Every entry in this file is a machine-learned estimate of what the listed functional would return, not a calculated or measured result. Some random noise has been added.

The surrogate HSE06 value of the pair binding strength (energy by which the neutral pair lies below its separate neutral constituents) for the first-neighbour pair formed by Sr at a site normally held by Be and the Be monovacancy in BeO is 1.8 eV.
In the surrogate HSE06 description of the Cr adatom and a vacancy on the S sublattice in adjacent positions in the monolayer MoS2 lattice, the defect binding energy (pair and separate parts all uncharged, positive means bound) is about 2.8 eV.
The short answer is that the surrogate HSE06 neutral complex binding energy for the first-neighbour pair formed by one N atom in place of a host Sb atom and one Te atom in place of a host Sb atom in zinc-blende GaSb is about 0.4 eV.
Our surrogate HSE06 estimate of the pair stabilization energy (energy saved by combining two neutral defects into a neutral complex) for an interstitial Hf atom as a nearest neighbour of a single S atom replacing As in InGaAs2 (P-4m2) is 0.50 eV.
